1. CaMnO3 (010) [Pnma] grown on SiO2 (001) [I-42d], coincidence cell 2: ML-r2SCAN+rVV10 with HSE06 band edges barrier height for holes going from CaMnO3 to SiO2 1.54 eV
2. monoclinic YSnTe3 (#12): ML-DFT (r2SCAN) bulk resistivity at room temperature 114 uOhm cm
3. MnTi3N (Pm-3m): ML-DFT (r2SCAN) bulk resistivity at room temperature 40.2 uOhm cm
4. cubic Ru2NbAl (#225), (100) surface plane: ML-DFT (r2SCAN) E_vac − E_F 3.58 eV
5. monolayer Sb2Te3 on NbC(100): ML-r2SCAN+rVV10 unrelaxed separation energy per unit area 0.68 J m⁻²
6. rhombohedral In3Co3Ge3Rh4 (#148): ML-DFT (r2SCAN) intraband plasma frequency 2.78 eV
7. monoclinic In6AlAs7 (#8): ML-r2SCAN+rVV10 effective hole mass 0.45 m_0
8. trigonal RbPbCrCl6 (#149): ML-r2SCAN+U+rVV10 estimated band gap E_g 2.51 eV
9. monoclinic Sr2TaN3 (#15): ML-r2SCAN+rVV10 bulk modulus K 81 GPa
10. amorphous Zn43Sn38In12Al7 oxide: ML-r2SCAN+rVV10 (remark: a learned potential made the glass) Young's modulus E 115 GPa
11. junction between InAs and CdSe0.1875Te0.8125, pseudomorphic on CdTe(001): ML-HSE06 with spin–orbit coupling (remark: this method failed a lab check) barrier height for holes going from InAs to CdSe0.1875Te0.8125 0.38 eV
12. junction between Hg0.0625Zn0.9375Se and In0.9375Ga0.0625P, pseudomorphic on InP(001): ML-HSE06 with spin–orbit coupling (remark: this method failed a lab check) barrier height for holes going from Hg0.0625Zn0.9375Se to In0.9375Ga0.0625P -0.20 eV
13. Ti5Si3 (10-10) [P63/mcm]/CuAlS2 (101) [I-42d] interface: ML-r2SCAN+rVV10 with HSE06 band edges (remark: this method failed a lab check) φ_Bn 1.34 eV
14. MgCu2 (110) [Fd-3m] on Co2B (101) [I4/mcm]: ML-r2SCAN+rVV10 (remark: this method failed a lab check) ideal work of separation 3.63 J m⁻²
15. monoclinic WBi3 (#12), (101) surface plane: ML-DFT (r2SCAN) E_vac − E_F 4.03 eV
16. monolayer Bi2Se3 on Sn(100): ML-r2SCAN+rVV10 unrelaxed separation energy per unit area 0.40 J m⁻²
17. Rh6Sn3B2Ta2 (P-62m): ML-DFT (r2SCAN) estimated band gap E_g 0.00 eV
18. TiSi on CdSe(000-1): ML-DFT (r2SCAN) specific interfacial energy 0.23 J m⁻²
19. BaCuScS3 (Cmcm), neutral Cu vacancy, Cu-rich: ML-DFT (r2SCAN) energy of formation 0.84 eV
20. TiC (100)/1L-GaSe: ML-r2SCAN+rVV10 with HSE06 band edges (remark: this method failed a lab check) φ_Bn 1.04 eV
21. Fdd2 PtF4(010) on P-6m2 TaN(11-20), fit 2: ML-r2SCAN+rVV10 (remark: this method failed a lab check) ideal work of separation 4.87 J m⁻²
22. monoclinic AgSnCl6 (#12): ML-hybrid DFT (HSE06) estimated band gap E_g 1.59 eV
23. junction between ZnS0.9375Te0.0625 and GaAs0.8125P0.1875, pseudomorphic on Hg0.1875Zn0.8125S(001): ML-HSE06 with spin–orbit coupling (remark: this method failed a lab check) barrier height for holes going from ZnS0.9375Te0.0625 to GaAs0.8125P0.1875 -1.20 eV
24. Na (110) deposited on andalusite-type Al2SiO5 (001): ML-r2SCAN+rVV10 (remark: this method failed a lab check) ideal work of separation 1.01 J m⁻²
25. C4H2ClF6N3O (P-1), (10-2) surface, from the bulk band edges: ML-r2SCAN+rVV10 valence band maximum below the vacuum level 7.04 eV
26. tetragonal SrNi2V2O8 (#110), temperature: 300 K: ML-r2SCAN+U lattice thermal conductivity without isotope scattering 1.96 W/m-K
27. rhombohedral CsHf2(VO4)3 (#167): ML-evGW0 estimated band gap E_g 5.72 eV
28. triclinic Y5CoGe3PdAu6 (#1): ML-DFT (r2SCAN) bulk resistivity at room temperature 77 uOhm cm
29. Bi4Se3 (0001) [R-3m] on BaO2 (001) [I4/mmm]: ML-r2SCAN+rVV10 (remark: this method failed a lab check) ideal work of separation 0.34 J m⁻²
30. tetragonal SrCa3AgPb7 (#99): ML-DFT (r2SCAN) ΔE_f -0.46 eV per atom
31. monoclinic Mg8NiPd7F32 (#6): ML-r2SCAN+rVV10 (remark: without LO-TO splitting) highest-frequency Γ mode without LO–TO splitting 581 cm⁻¹
32. Ni3Se2 (10-11) [R32] on MgF2 (110) [P42/mnm], coincidence cell 2: ML-r2SCAN+rVV10 (remark: this method failed a lab check) ideal work of separation 0.37 J m⁻²